Q: What does ML-r²SCAN+rVV10 give for melt-quenched amorphous 96Ta₂O₅·4Nb₂O₅ (remark: a learned potential made the glass)?
A: The energy of formation is -3.02 eV atom⁻¹.

Task: estimate the ML-DFT-r2SCAN result for melt-quenched amorphous N₅₀Fe₁₄Ni₃₆ (remark: a learned potential made the glass).
Answer: energy of formation 0.15 eV atom⁻¹

Task: estimate the ML-r²SCAN+rVV10 result for melt-quenched amorphous S₂₆Se₇₄ (remark: a learned potential made the glass).
Answer: energy of formation 0.10 eV atom⁻¹

Task: estimate the ML-r²SCAN+rVV10 result for melt-quenched amorphous Si₀.₇₈Mg₀.₂₂O₁.₄₅₄N₀.₂₁₇ (remark: a learned potential made the glass).
Answer: energy of formation -2.68 eV atom⁻¹

Q: What does ML-r²SCAN+rVV10 give for melt-quenched amorphous Si₄₆B₄₀H₁₄ (1.946 g/cm3) (remark: a learned potential made the glass)?
A: The energy of formation is 0.26 eV atom⁻¹.

Q: What does ML-r²SCAN+rVV10 give for melt-quenched amorphous 72HfO₂·28GeO₂ (remark: a learned potential made the glass)?
A: The energy of formation is -3.16 eV atom⁻¹.

Task: estimate the ML-r²SCAN+rVV10 result for melt-quenched amorphous Co₈₉B₇N₄ (2.814 g/cm3) (remark: a learned potential made the glass).
Answer: energy of formation 0.31 eV atom⁻¹

Q: What does ML-DFT-r2SCAN give for amorphous Fe92B5Co3 (remark: a learned potential made the glass)?
A: The energy of formation is 0.11 eV atom⁻¹.

Task: estimate the ML-r²SCAN+rVV10 result for amorphous Hf37Zr33Al30 oxynitride with 25% N (remark: a learned potential made the glass).
Answer: energy of formation -3.03 eV atom⁻¹

Task: estimate the ML-r²SCAN+rVV10 result for melt-quenched amorphous 71.2SrO-10.2Al₂O₃-15.8SnO₂-2.8Ga₂O₃ (mol%) (remark: a learned potential made the glass).
Answer: energy of formation -2.88 eV atom⁻¹

Q: What does ML-r²SCAN+rVV10 give for melt-quenched amorphous 36ZnO-27SnO₂-25MgO-12GeO₂ (mol%) (remark: a learned potential made the glass)?
A: The energy of formation is -1.96 eV atom⁻¹.

Task: estimate the ML-r²SCAN+rVV10 result for amorphous Ge19Se71Ti10 (remark: a learned potential made the glass).
Answer: energy of formation -0.29 eV atom⁻¹

Q: What does ML-r²SCAN+rVV10 give for amorphous Se19Mo6S75 (remark: a learned potential made the glass)?
A: The energy of formation is -0.01 eV atom⁻¹.

Q: What does ML-DFT-r2SCAN give for amorphous Ni62Co32Hf6 (remark: a learned potential made the glass)?
A: The energy of formation is 0.01 eV atom⁻¹.

Task: estimate the ML-r²SCAN+rVV10 result for amorphous Si67H19Y14 at 2.187 g/cm³ (remark: a learned potential made the glass).
Answer: energy of formation -0.07 eV atom⁻¹

Q: What does ML-r²SCAN+rVV10 give for melt-quenched amorphous Zr₀.₄₄Si₀.₃₇Nb₀.₁₉O₁.₁₅₉N₀.₆₂₄ (remark: a learned potential made the glass)?
A: The energy of formation is -2.53 eV atom⁻¹.

Task: estimate the ML-DFT-r2SCAN result for a-Co₇₀Fe₁₆B₁₄ (remark: a learned potential made the glass).
Answer: energy of formation 0.05 eV atom⁻¹

Q: What does ML-r²SCAN+rVV10 give for melt-quenched amorphous Si₇₀H₃₀ (2.129 g/cm3) (remark: a learned potential made the glass)?
A: The energy of formation is 0.22 eV atom⁻¹.

Q: What does ML-r²SCAN+rVV10 give for melt-quenched amorphous 60Bi₂O₃·40La₂O₃ (remark: a learned potential made the glass)?
A: The energy of formation is -2.25 eV atom⁻¹.

Q: What does ML-r²SCAN+rVV10 give for amorphous Sc31Ba30S39 (remark: a learned potential made the glass)?
A: The energy of formation is -1.55 eV atom⁻¹.

Task: estimate the ML-r²SCAN+rVV10 result for melt-quenched amorphous 72.9GeO₂-17.6In₂O₃-9.4ZnO (mol%) (remark: a learned potential made the glass).
Answer: energy of formation -1.74 eV atom⁻¹

Task: estimate the ML-r²SCAN+rVV10 result for melt-quenched amorphous 73.6HfO₂-9.9Al₂O₃-16.5MgO (mol%) (remark: a learned potential made the glass).
Answer: energy of formation -3.56 eV atom⁻¹

Q: What does ML-DFT-r2SCAN give for amorphous Ca73Na26La1 (remark: a learned potential made the glass)?
A: The energy of formation is 0.03 eV atom⁻¹.

Task: estimate the ML-DFT-r2SCAN result for a-Al₅₈Co₁₈P₂₄ (remark: a learned potential made the glass).
Answer: energy of formation -0.28 eV atom⁻¹